Surrogate-model predictions for real and hypothetical materials (not calculations).

Pb(111) on an orthorhombic perovskite-type YAlO<sub>3</sub>(100) substrate
functional: ML-r2SCAN+rVV10 with HSE06 band edges
electron barrier: 3.14 eV

TiN(001) on a scheelite-type CaWO<sub>4</sub>(112) substrate
functional: ML-r2SCAN+rVV10 with HSE06 band edges
electron barrier: 0.61 eV

AgMg(110) on a SrO-terminated cubic perovskite-type SrTiO<sub>3</sub>(001) substrate
functional: ML-r2SCAN+rVV10 with HSE06 band edges
electron barrier: 0.40 eV

Sb(0001) on C(111) (diamond structure)
functional: ML-r2SCAN+rVV10 with HSE06 band edges
electron barrier: 3.89 eV

Ti(0001) on a rutile-type SnO<sub>2</sub>(110) substrate
functional: ML-r2SCAN+rVV10 with HSE06 band edges
electron barrier: -0.41 eV

Cu(001) on a SnO2-terminated cubic perovskite-type BaSnO<sub>3</sub>(001) substrate
functional: ML-r2SCAN+rVV10 with HSE06 band edges
electron barrier: -0.05 eV

Al<sub>3</sub>Sc(111) on a rutile-type SnO<sub>2</sub>(100) substrate
functional: ML-r2SCAN+rVV10 with HSE06 band edges
electron barrier: -0.62 eV

TiAl(101) on GaN(11−20) (wurtzite structure)
functional: ML-r2SCAN+rVV10 with HSE06 band edges
electron barrier: 0.87 eV

Rh(001) on a scheelite-type LiYF<sub>4</sub>(112) substrate
functional: ML-r2SCAN+rVV10 with HSE06 band edges
electron barrier: 4.52 eV

Rh(001) on a rock salt-type KCl(110) substrate
functional: ML-r2SCAN+rVV10 with HSE06 band edges
electron barrier: 2.57 eV

V(110) on WO3(010) (monoclinic tungsten trioxide structure)
functional: ML-r2SCAN+rVV10 with HSE06 band edges
electron barrier: -0.13 eV

Na(110) on Li2O(111) (antifluorite structure)
functional: ML-r2SCAN+rVV10 with HSE06 band edges
electron barrier: 3.81 eV